Calculated results with some random noise added

Crystal & Space group & Case & Theory & Remark & Result \\
\hline
monoclinic HfO2 & P21/c & N on O's site next to Ta on Hf's site & approximate DFT-HSE06 & - & E_bind for neutral pair from neutral constituents (> 0 is attractive) 4.15 eV \\
3C-CSi & - & interstitial Cr (Crᵢ) diffusion, charge state +1, unpaired electrons: 5 & approximate DFT-r2SCAN & - & three-dimensional migration energy 2.69 eV \\
θ-Al₂O₃ & No. 12 & Ga at the Al position complexed with Ga at the Al position & approximate DFT-HSE06 & - & E_bind for p-type limit, E_F = E_v (> 0 is attractive) 0.13 eV \\
diamond cubic Si & - & Al on a lattice site complexed with an interstitial Li atom & approximate DFT-HSE06 & - & E_bind for neutral pair from neutral constituents (> 0 is attractive) 1.42 eV \\
wurtzite AlN & - & Ca at the Al position complexed with Zr at the Al position & approximate DFT-HSE06 & at or just beyond a band edge in HSE06 & trap level E_t − E_v (2-/-) 5.87 eV \\